Machine-learning estimates, not calculations

According to ML-predicted r2SCAN+rVV10, a NdMg2 (110)/Mo3Ga (110) junction has an ideal work of separation (W_sep) of 3.3 J m-2. According to ML-predicted r2SCAN+rVV10, R-3m MoB2(10-14) on Pnma CaZrO3(001) (remark: this method failed a lab check: work of separation) has an ideal work of separation (W_sep) of 1.7 J m-2. According to ML-predicted r2SCAN+rVV10, a ThNiSn (110)/ScTaO4 (010) junction has an ideal work of separation (W_sep) of 1 J m-2. According to ML-predicted r2SCAN+rVV10, a Bi2Te2Se (0001)/Bi4Te3 (10-14) junction has an ideal work of separation (W_sep) of 0.3 J m-2. According to ML-predicted r2SCAN+rVV10, a KLaS2 (10-14)/TlCl (100) junction has an ideal work of separation (W_sep) of 0.3 J m-2. According to ML-predicted r2SCAN+rVV10, a CuAl2 (101)/VP (10-10) junction has an ideal work of separation (W_sep) of 2.1 J m-2. At the ML-predicted r2SCAN+rVV10 level, a NbSi2 (0001)/Na (110) junction shows an ideal work of separation (W_sep) of 1.1 J m-2. According to ML-predicted r2SCAN+rVV10, a Pd (110)/Pd3Sn (110) junction has an ideal work of separation (W_sep) of 4.1 J m-2.